Formula & Space group & Functional & Remark & Result \\
\hline
amorphous Ta32In30W26Bi12 oxide & - & ML-r2SCAN with HSE06's shift & a learned potential made the glass; this method failed a lab check & predicted optical band gap (Tauc) 4.06 eV \\
Au3CsSr2 & Cmcm, #63 & ML-r²SCAN & - & bulk elastic modulus 24.7 GPa \\